At the ML-r2SCAN+rVV10 level, BaCa6O(PO4)4 (R-3m) shows an isotropic average of the lattice thermal conductivity tensor at room temperature without isotopic disorder (phonon Boltzmann equation, r2SCAN meta-GGA) of 1.57 W m-1 K-1.

According to ML-r2SCAN meta-GGA, dysprosium disilicate (Dy₂Si₂O₇) (Pnma) (at 300 K) has a phonon thermal conductivity of the isotopically pure crystal of 5.7 W m-1 K-1.

At the ML-r2SCAN+rVV10 level, Ba₄GdV₂Cl₁₅ (I2₁3) (at 300 K) shows a phonon thermal conductivity of the isotopically pure crystal of 0.58 W m-1 K-1.

According to ML-r2SCAN meta-GGA, Zr3Ni4Bi2P2 (I-42m) (at 300 K) has a phonon thermal conductivity of the isotopically pure crystal of 6.8 W m-1 K-1.

According to ML-r2SCAN meta-GGA, Cs₄B₆Sb₁₁ (F23) (temperature: 300) has an isotropic average of the lattice thermal conductivity tensor at room temperature without isotopic disorder (phonon Boltzmann equation, r2SCAN meta-GGA) of 0.240 W m-1 K-1.

According to ML-r2SCAN+U, Bi₂FeAsO₆ (C2/c) (at 300 K) has a phonon thermal conductivity of the isotopically pure crystal of 1.95 W m-1 K-1.

According to ML-r2SCAN+rVV10, CaZn₃S₄ (P3m1) has an isotropic average of the lattice thermal conductivity tensor at room temperature without isotopic disorder (phonon Boltzmann equation, r2SCAN meta-GGA) of 6.1 W m-1 K-1.

According to ML-r2SCAN meta-GGA, La2Zr2O7 (Cmcm) (at 300 K) has a phonon thermal conductivity of the isotopically pure crystal of 2.69 W m-1 K-1.